Machine-learning estimates, not calculations

Calculations on ScGe (010) [Cmcm] deposited on Pd2Si (10-10) [P-62m] with ML-r²SCAN+rVV10 yield an interfacial work of separation of 2.46 J/m².
With ML-r²SCAN+rVV10, we obtain for RuO2 (110) [P42/mnm] deposited on HfPdSn (110) [F-43m] (remark: this method failed a lab check: work of separation) an interfacial work of separation of 3.74 J/m².
With ML-r²SCAN+rVV10, we obtain for P (010) [Cmce] deposited on Si3Ge (110) [P-4m2] [diamond structure (100)] an interfacial work of separation of 0.8 J/m².
With ML-r²SCAN+rVV10, we obtain for Sr3Ti2O7 (001) [I4/mmm] deposited on CuFeO2 (01-12) [R-3m] an interfacial work of separation of 0.87 J/m².